Estimates from a network trained on simulations

| Formula | Symmetry | Method | Result |
|---|---|---|---|
| Mg5TaN5 | Pbcm | ML-DFT-r2SCAN | hole mass 2.29 m_e |
| Li2YBiS4 | P2/m | an ML model of a calculation of effective masses (r2SCAN on HSE06+D3's structure, without spin-orbit coupling) | mean hole mass 0.57 mₑ |
| Na2CuU2(C2O4)6·4H2O | P-1 | ML-r2SCAN+U | hole mass 16.0 m_e |
| BaSrCaBr6 | P-31c | ML-r2SCAN+rVV10 | hole mass 3.04 m_e |
| Ba2ZnWN4 | Pmmn | ML-DFT-r2SCAN | hole mass 1.51 m_e |
| ScAlCr2O6 | R3 | ML-r2SCAN+U | hole mass 6.9 m_e |
| CdSb2 | P41212 | ML-r2SCAN+rVV10 | hole mass 0.54 m_e |
| Cs2PuBr5Cl | I4mm | ML-r2SCAN+rVV10 | hole mass 2.54 m_e |